Surrogate-model predictions

At the ML-r²SCAN+rVV10 level, fcc Au(100) with a β-MoTe2(001) overlayer shows an interface separation energy of 0.97 J/m².
At the ML-r²SCAN+rVV10 level, rhombohedral AlF3(01-12) with a cubic AuZn(110) overlayer (remark: this method failed a lab check: work of separation) shows an interface separation energy of 0.37 J/m².
At the ML-r²SCAN+rVV10 level, rutile CoF2(101) with a rock-salt ThP(100) overlayer (remark: this method failed a lab check: work of separation) shows an interface separation energy of 1.24 J/m².
According to ML-r²SCAN+rVV10, Ga(010) on top of K-terminated cubic perovskite-structured KMgF3(001) (remark: this method failed a lab check: a work of adhesion's change between two substrates) has a work of interfacial separation per unit area of 0.3 J/m².
According to ML-r²SCAN+rVV10, P6/mmm ScB2(10-11) on P4/nmm TaMoN(001) has an interface separation energy of 2.19 J/m².
At the ML-r²SCAN+rVV10 level, cubic CoGa(111) with a hexagonal NbSe2(0001) overlayer shows an interface separation energy of 1.85 J/m².
At the ML-r²SCAN+rVV10 level, Fm-3m Pt(110) on P-43m Cu3NbS4(110) (remark: this method failed a lab check: work of separation) shows an interface separation energy of 2.04 J/m².
According to ML-r²SCAN+rVV10, NaCl-type NaH(100) with a cubic SrCl2(111) overlayer has an interface separation energy of 0.18 J/m².
At the ML-r²SCAN+rVV10 level, rhombohedral CuFeO2(01-12) with a D03 Fe3Al(100) overlayer (remark: this method failed a lab check: work of separation) shows an interface separation energy of 2.03 J/m².
At the ML-r²SCAN+rVV10 level, trigonal TiSe2(0001) with a hexagonal Pt2Ge(10-10) overlayer shows an interface separation energy of 0.94 J/m².
At the ML-r²SCAN+rVV10 level, Al(001) on top of HfO2(111) (baddeleyite type) (remark: this method failed a lab check: a work of adhesion's change between two substrates) shows a work of interfacial separation per unit area of 1 J/m².
At the ML-r²SCAN+rVV10 level, I-4 Ni3P(110) on Pm-3m KZnF3(100) (remark: this method failed a lab check: work of separation) shows an interface separation energy of 0.79 J/m².
At the ML-r²SCAN+rVV10 level, cubic NbRuSb(110) with a cubic NbO(100) overlayer (remark: this method failed a lab check: work of separation) shows an interface separation energy of 3.23 J/m².
According to ML-r²SCAN+rVV10, fcc Ac(100) with a tetragonal MoO2(100) overlayer has an interface separation energy of 2.66 J/m².
At the ML-r²SCAN+rVV10 level, monoclinic InNbO4(110) with a tetragonal Cu2ZnGeS4(001) overlayer shows an interface separation energy of 0.68 J/m².
According to ML-r²SCAN+rVV10, Pnma IrGe(101) on P6/mmm YSi2(11-20) has an interface separation energy of 2.48 J/m².
At the ML-r²SCAN+rVV10 level, SiO2(001) [I-42d] with a L10 NbIr(101) overlayer (remark: this method failed a lab check: work of separation) shows an interface separation energy of 2.73 J/m².
At the ML-r²SCAN+rVV10 level, P-3m1 MgO2H2(0001) on Pnma YScO3(100) shows an interface separation energy of 0.79 J/m².
According to ML-r²SCAN+rVV10, cubic SrTiO3(100) with a rhombohedral NaRhO2(10-14) overlayer has an interface separation energy of 1.48 J/m².
At the ML-r²SCAN+rVV10 level, P63/mmc Re(0001) on Pm-3m RuAl(110) shows an interface separation energy of 5.33 J/m².
At the ML-r²SCAN+rVV10 level, cubic TaN(100) with a B2 ErMg(111) overlayer shows an interface separation energy of 2.56 J/m².
At the ML-r²SCAN+rVV10 level, X1-La2SiO5(100) with a tetragonal Hf3Si2(100) overlayer (remark: this method failed a lab check: work of separation) shows an interface separation energy of 1.71 J/m².
According to ML-r²SCAN+rVV10, α-Cr2O3(0001) with a L12 Ni3Si(111) overlayer (remark: this method failed a lab check: work of separation) has an interface separation energy of 1.86 J/m².
At the ML-r²SCAN+rVV10 level, spinel ZnCr2O4(100) with a cubic Ir(110) overlayer (remark: this method failed a lab check: work of separation) shows an interface separation energy of 2.28 J/m².